| formula | space group | case | functional | remark | result |
|---|---|---|---|---|---|
| amorphous Si13Te8Se79 | - | - | ML-HSE06 | a learned potential made the glass | estimated E$_g$ excluding tail states 2.19 eV |
| V$_2$O$_5$(001)/Nb(110) interface | - | - | ML-r2SCAN+rVV10 with HSE06 band edges | - | E$_c$ − E$_F$ at the interface 0.35 eV |
| monoclinic SnGe$_5$Si (1 1 1) | Cc, monoclinic | from the bulk band edges | ML-HSE06 | - | ionization potential (IP) 4.77 eV |
| triclinic Sc$_2$AlSbTe$_6$ | P-1, triclinic | - | ML-r2SCAN+rVV10 | - | E$_f$ -0.86 eV/atom |
| Ni(100)/ML PtS$_2$ contact | - | - | ML-r2SCAN+rVV10 with HSE06 band edges | this method failed a lab check | E$_c$ − E$_F$ at the interface 1.25 eV |
| rhombohedral AuCrO$_2$ (10-11) | R-3m, rhombohedral | from the bulk band edges | ML-HSE06 | - | ionization potential (IP) 5.20 eV |
| Pt(111) on Si2N2O(010) (sinoite structure) | - | - | ML-r2SCAN+rVV10 with HSE06 band edges | - | E$_c$ − E$_F$ at the interface 4.69 eV |
| cubic Y$_2$O$_3$(110)/cubic CdS(110) heterostructure | - | - | ML-r2SCAN+rVV10 with HSE06 band edges | - | hole barrier from the film into the substrate -0.98 eV |
| amorphous Ta67Zr29Bi4 oxide | - | - | ML-r2SCAN with HSE06's shift | a learned potential made the glass; this method failed a lab check | estimated Tauc gap 4.65 eV |
| C | P63/mmc | dilute Mo solute | ML-r2SCAN+rVV10 | - | dissolution energy from the elemental solute 4.74 eV |
| tetragonal CuAl$_2$(101) contact on antifluorite Li$_2$O(111) | - | - | ML-r2SCAN+rVV10 with HSE06 band edges | this method failed a lab check | E$_c$ − E$_F$ at the interface 3.98 eV |
| interface of In$_{0.1875}$Al$_{0.6875}$Ga$_{0.125}$As$_{0.75}$Sb$_{0.25}$ with In$_{0.4375}$Al$_{0.25}$Ga$_{0.3125}$As$_{0.4375}$P$_{0.5625}$ grown on GaP(001) | - | - | ML-HSE06 + spin-orbit coupling | this method failed a lab check | hole barrier from the first layer into the second layer 0.49 eV |
| orthorhombic Cu$_2$HgSiSe$_2$S$_2$ | Fmm2, orthorhombic | Fe dopant on a Hg site, under the most favorable growth conditions for the defect | ML-r2SCAN with HSE06 band edges | further charges may be stable | defect formation energy E^f for a mid-gap Fermi level 0.28 eV |
| rhombohedral Ba$_2$SrAs | R3m, rhombohedral | - | ML-r2SCAN+rVV10 | - | plasma energy 1.04 eV |
| amorphous Si–As–S (17 at.% Si, 6 at.% As and 77 at.% S) | - | - | an ML model of a learned potential | - | mass per unit volume 1.90 g/cc |
| orthorhombic ordered In$_{0.2}$Ga$_{0.8}$Sb | Imm2, orthorhombic | - | ML-HSE06 | - | E$_f$ -0.21 eV/atom |
| hexagonal ZrNi$_3$(10-10) contact on cubic InSb(110) | - | - | ML-r2SCAN+rVV10 with HSE06 band edges | this method failed a lab check | E$_c$ − E$_F$ at the interface -0.20 eV |
| V | Im-3m | dilute Rh solute | ML-r²SCAN | - | dissolution energy from the elemental solute -1.70 eV |
| monoclinic bismuth diselenide (BiSe$_2$) | C2/m, monoclinic | Sb dopant on a Se site | ML-HSE06 | further charges may be stable | ε(+/0) − E$_v$ 0.49 eV |
| Re/AlSb(110) metal-semiconductor junction | - | - | ML-r²SCAN | - | interfacial energy σ 1.35 J m⁻² |
| ML WS$_2$ with an amorphous P$_2$Ti$_2$O$_9$ overlayer | - | - | ML-r2SCAN with hybrid band edges | a learned potential made the glass; this method failed a lab check | conduction-edge offset (insulator relative to the semiconductor) 0.26 eV |
| tetragonal Nb$_3$Si$_2$(100) contact on triclinic Fe$_3$Al$_2$Si$_3$(001) | - | - | ML-r2SCAN+rVV10 with HSE06 band edges | this method failed a lab check | E$_c$ − E$_F$ at the interface 0.81 eV |
| tetragonal Na$_2$Zn$_5$S$_6$ | P-4m2, tetragonal | - | ML-HSE06 | - | estimated band gap E$_g$ 2.99 eV |
| β-Al0.25Ga1.75O3/β-Ga2O3 on β-Al1.25Ga0.75O3(001) | - | - | an ML model of a dielectric-dependent hybrid + spin-orbit coupling | this method failed a lab check | electron barrier from the first layer into the second layer -0.22 eV |